crystal  space group  case  functional  remark  result
AuAl2 on a CdS(0001) substrate  -  -  ML-r²SCAN  -  interface energy 0.25 J/m²
KErTe2(0001) on top of SnSe(010) (Cmcm)  -  -  ML-r²SCAN+rVV10  this method failed a lab check  work of separation 0.30 J/m²
orthorhombic CoMgBe  Fdd2  -  ML-r²SCAN  -  plasma energy in r2SCAN 2.61 eV
Ti3Pd5 on a c-BN(110) substrate  -  -  ML-r²SCAN  -  interface energy 2.98 J/m²
Ca0.51Sr0.33P0.16O1.24 glass  -  -  ML-r²SCAN+rVV10  a learned potential made the glass  formation energy -3.11 eV/atom
Hf3FeAl3Si2  P-62m  -  ML-r²SCAN  -  plasma frequency 2.61 eV
Bi2Te2Se(0001) covered by Pt(111)  -  -  ML-r²SCAN+rVV10 with HSE06 band edges  this method failed a lab check  electron barrier -0.54 eV
Pm-3m Ti3InN(100) on P-4m2 CdZnTe2(001) [zincblende (100)]  -  -  ML-r²SCAN+rVV10  this method failed a lab check  work of separation 1.58 J/m²
BL SnI2  -  -  ML-r²SCAN+rVV10  this method failed a lab check  work of separation 0.186 J/m²
cubic Cu6HfO8(311) slab  Fm-3m  -  ML-r²SCAN  -  adsorption energy of OH by r2SCAN 0.18 eV
cubic MgPdIn  F-43m  -  ML-r²SCAN+rVV10  -  bulk modulus 82 GPa
In0.125Al0.5Ga0.375As0.25Sb0.75/Al0.75Ga0.25As0.0625Sb0.9375 grown on In0.375Ga0.625As(001)  -  -  ML-HSE06 + SOC  this method failed a lab check  hole barrier from the first layer into the second -0.01 eV
InP3 on a 3C-SiC(110) substrate  -  -  ML-r²SCAN with HSE06 band edges  this method failed a lab check  electron barrier 0.28 eV
amorphous Ge48Se26Hf26  -  -  ML-r²SCAN+rVV10  a learned potential made the glass  Young's modulus 71 GPa
tetragonal Mg8Se2S5Cl2  P4122  -  ML-r²SCAN+rVV10  -  hole mass 1.42 m_e
Sc5C3As  Cmcm  (010) surface  ML-RPBE  -  adsorption energy of N by RPBE -1.05 eV